Surrogate-model predictions

Within estimated HSE06, a complex of F incorporated on the O sublattice and Zn incorporated on the Zr sublattice (FO–ZnZr) in baddeleyite (zirconia) is found to have a binding energy of the complex (positive means attraction) for F_O^{•} + Zn_Zr′′ ⇌ (F_O–Zn_Zr)′ of 0.91 eV. Within ML-HSE06, a complex of C incorporated on the O sublattice and Ca incorporated on the Ge sublattice (CO–CaGe) in α-quartz germanium dioxide is found to have a binding energy of the complex (positive means attraction) for neutral defects of 3.99 eV. A complex of Lu incorporated on the Hf sublattice and Mg incorporated on the Hf sublattice (LuHf–MgHf) in HZO (Pc) (modeled as an ordered alloy) was studied in estimated HSE06, where its binding energy of the complex (positive means attraction) for Fermi level at the host's own trapped hole's level equals 0.88 eV. A complex of Cd incorporated on the Ga sublattice and antisite Ga on the N sublattice (CdGa–GaN) in gallium nitride was studied in ML-estimated HSE06, where its binding energy of the complex (positive means attraction) for neutral defects equals 2.56 eV. Within surrogate HSE06, F on O's site next to S on O's site in HfO2 (Pca21) is found to have a binding energy of the complex (positive means attraction) for F_O^{•} + S_O^{••} ⇌ (F_O–S_O)^{•••} of -0.08 eV. Within surrogate HSE06, Hf on Al's site next to N on Al's site in wurtzite AlN (P63mc) is found to have a binding energy of the complex (positive means attraction) for neutral defects of 3.28 eV. Within ML-HSE06, a complex of Be incorporated on the Y sublattice and an O vacancy defect (BeY–VO) in cubic yttrium oxide (Ia-3) is found to have a binding energy of the complex (positive means attraction) for Be_Y′ + Vac_O^{••} ⇌ (Be_Y–Vac_O)^{•} of 1.82 eV. Interstitial Cr next to interstitial O in β-Si3N4 (P63/m) was studied in ML-estimated HSE06, where its binding energy of the complex (positive means attraction) for Fermi level at the conduction band minimum equals -0.2 eV.